## InCo8Ag3Au16 [R-3m]
ML-DFT-r2SCAN results
spectral position of the reflectivity minimum: 494 nm

## Ti3IrCu2 [Cmmm]
ML-DFT-r2SCAN results
spectral position of the reflectivity minimum: 430 nm

## U3Co2B6C5 [R-3m]
ML-DFT-r2SCAN results
spectral position of the reflectivity minimum: 499 nm

## Eu3CrN3 [P63/m]
ML-DFT-r2SCAN results
spectral position of the reflectivity minimum: 565 nm

## Al2ZnSn2Ge6 [Pm]
ML-DFT-r2SCAN results
spectral position of the reflectivity minimum: 523 nm

## ZrTiRe3Ge7Ir2 [Imm2]
ML-DFT-r2SCAN results
spectral position of the reflectivity minimum: 529 nm

## Y2In5Ga5AsS [P4/mmm]
ML-DFT-r2SCAN results
spectral position of the reflectivity minimum: 510 nm

## Ca15MgAl16AgGe3 [P-6m2]
ML-DFT-r2SCAN results
spectral position of the reflectivity minimum: 522 nm

## Ce2Ru2Sc [P4/mbm]
ML-DFT-r2SCAN results
spectral position of the reflectivity minimum: 508 nm

## CaPdCu [Amm2]
ML-DFT-r2SCAN results
spectral position of the reflectivity minimum: 488 nm

## NbCrCo2 [Fm-3m]
ML-DFT-r2SCAN results
spectral position of the reflectivity minimum: 608 nm

## Ca4PN3 [Pm-3m]
ML-r2SCAN+rVV10 results
spectral position of the reflectivity minimum: 603 nm

## V2Pd3Cr [Cmmm]
ML-DFT-r2SCAN results
spectral position of the reflectivity minimum: 543 nm

## ordered HfAs0.5P0.5 [P63/mmc]
ML-DFT-r2SCAN results
spectral position of the reflectivity minimum: 444 nm

## YZrMn4Cu4 [P4/mmm]
ML-DFT-r2SCAN results
spectral position of the reflectivity minimum: 454 nm

## YbCo2Mn2 [I4/mmm]
ML-DFT-r2SCAN results
spectral position of the reflectivity minimum: 518 nm

## ordered CaGa0.75In0.25 [R-3m]
ML-DFT-r2SCAN results
spectral position of the reflectivity minimum: 495 nm

## Hf4GaC2 [Cmcm]
ML-DFT-r2SCAN results
spectral position of the reflectivity minimum: 561 nm

## HfCu4Ir [F-43m]
ML-DFT-r2SCAN results
spectral position of the reflectivity minimum: 651 nm

## Mo2InB2 [Fddd]
ML-DFT-r2SCAN results
spectral position of the reflectivity minimum: 548 nm

## W3CrOs2 [P4/mmm]
ML-DFT-r2SCAN results
spectral position of the reflectivity minimum: 472 nm

## Ho2NiGeMo2 [Cm]
ML-DFT-r2SCAN results
spectral position of the reflectivity minimum: 531 nm

## Mg4Au3Sn [R-3m]
ML-DFT-r2SCAN results
spectral position of the reflectivity minimum: 582 nm

## Zn5Ga4Sn [Imm2]
ML-DFT-r2SCAN results
spectral position of the reflectivity minimum: 573 nm

## BaIrGe3 [P4/nmm]
ML-DFT-r2SCAN results
spectral position of the reflectivity minimum: 445 nm

## Au2Pd4AgGe3 [P-4m2]
ML-DFT-r2SCAN results
spectral position of the reflectivity minimum: 464 nm

## Fe6Hf2CO [Fm-3m]
ML-DFT-r2SCAN results
spectral position of the reflectivity minimum: 507 nm

## ordered LaP0.2As0.8 [I4/mmm]
ML-r2SCAN+rVV10 results
spectral position of the reflectivity minimum: 542 nm

## La2SnZr2 [P-3m1]
ML-DFT-r2SCAN results
spectral position of the reflectivity minimum: 562 nm

## SrCaInGa [F-43m]
ML-DFT-r2SCAN results
spectral position of the reflectivity minimum: 547 nm

## Ba6Y3Ti8Ge9Pd4 [P6/mmm]
ML-DFT-r2SCAN results
spectral position of the reflectivity minimum: 484 nm

## YRh3P [I4mm]
ML-DFT-r2SCAN results
spectral position of the reflectivity minimum: 558 nm